Approximate values from a learned model for known or invented materials:

Mg8ZnGa4FeOs2 (Pmm2, No. 25)
functional: ML-DFT (r2SCAN)
absorption of a small sphere in water (700 to 1350 nm): 4.3 μm²/μm³

sodium metabismuthate (Pm-3m, No. 221)
functional: ML-DFT (r2SCAN)
absorption of a small sphere in water (700 to 1350 nm): 9 μm²/μm³